Estimated by a model fitted to DFT

wurtzite AlN, P occupying one Al site directly beside substitutional Ge on the Al site | estimated HSE06 | pair binding energy at total charge +3 -1.1 eV
4H-SiC, Sn substituting for Si next to Ge substituting for C | ML-predicted HSE06 | binding energy, neutral complex from neutral partners -0.38 eV
monoclinic HfO2 (P21/c), F at a site normally held by O adjacent to La at a site normally held by Hf | ML-HSE06 | charge-conserving binding energy for F_O(-1) + La_Hf(-1) → F_O–La_Hf(-2) 0.54 eV
α-Al2O3, Li_Al-Li_i complex | ML-HSE06 | energy released by the reaction Li_Al(0) + Li_i(+1) → Li_Al–Li_i(+1) 0.79 eV